Machine-learning estimates for real and hypothetical materials (not simulated directly)

[ML-r²SCAN with HSE06's shift] amorphous (P2O5)0.379(MgO)0.455(TiO2)0.166 (remark: a learned potential made the glass; this method failed a lab check): predicted Tauc optical gap = 4.37 eV
[ML-r²SCAN with HSE06's shift] amorphous Zr47Hf33Al20 oxide (remark: a learned potential made the glass; this method failed a lab check): predicted Tauc optical gap = 5.28 eV
[ML-r²SCAN with HSE06's shift] amorphous (Ta2O5)0.597(BaO)0.319(Y2O3)0.084 (remark: a learned potential made the glass; this method failed a lab check): predicted Tauc optical gap = 4.87 eV
[ML-r²SCAN with HSE06's shift] amorphous Si0.71Zn0.21Y0.08O0.7N0.7 (remark: a learned potential made the glass; this method failed a lab check): predicted Tauc optical gap = 4.37 eV